Estimated by a model fitted to DFT

- Mo3B2(100) deposited on Zr(10-11): ML-predicted r²SCAN+rVV10 work of separation 5.22 J m-2
- YB4(100) deposited on AlTi4N3(0001): ML-predicted r²SCAN+rVV10 work of separation 3.07 J m-2
- PtSn2(111) deposited on MgPd(110): ML-predicted r²SCAN+rVV10 work of separation 1.6 J m-2
- P4/mmm PdHg(110) on P6/mmm AlB2(0001): ML-predicted r²SCAN+rVV10 work of separation 2.72 J m-2
- P-6m2 TaN(10-10) on Pbam PbZrO3(011): ML-predicted r²SCAN+rVV10 (remark: this method failed a lab check: work of separation) work of separation 1.08 J m-2
- Au(001) in contact with tetragonal zirconia-type ZrO2(101): ML-predicted r²SCAN+rVV10 (remark: this method failed a lab check: a work of adhesion's change between two substrates) work of separation 0.73 J m-2
- Cr2O3(01-12) deposited on Li2PdO2(011): ML-predicted r²SCAN+rVV10 work of separation 1.24 J m-2
- Pm-3m Sr3SnO(100) on P4/nmm HfSiS(001): ML-predicted r²SCAN+rVV10 work of separation 1.32 J m-2
- Zr(0001) in contact with corundum-type In2O3(01−12): ML-predicted r²SCAN+rVV10 (remark: this method failed a lab check: a work of adhesion's change between two substrates) work of separation 4.64 J m-2
- Cmcm Sr3Sn2O7(100) on F-43m CdS(110): ML-predicted r²SCAN+rVV10 work of separation 0.61 J m-2
- TiN(100) deposited on AgCoO2(10-10): ML-predicted r²SCAN+rVV10 (remark: this method failed a lab check: work of separation) work of separation 1.73 J m-2
- MgB2(10-10) deposited on Ga2AsP(100) [zincblende (110)]: ML-predicted r²SCAN+rVV10 (remark: this method failed a lab check: work of separation) work of separation 2.36 J m-2
- Ag(110) deposited on K2PtS2(001): ML-predicted r²SCAN+rVV10 (remark: this method failed a lab check: work of separation) work of separation 0.35 J m-2
- Co(0001) in contact with C-terminated Ti3AlC(001): ML-predicted r²SCAN+rVV10 (remark: this method has passed no lab check, and failed one on pairs that react) work of separation 3.8 J m-2
- P-6m2 NbN(10-10) on P63/mmc Al5C3N(0001): ML-predicted r²SCAN+rVV10 (remark: this method failed a lab check: work of separation) work of separation 1.31 J m-2
- fcc Co(100) deposited on DyCl3(021): ML-predicted r²SCAN+rVV10 (remark: this method failed a lab check: work of separation) work of separation 0.78 J m-2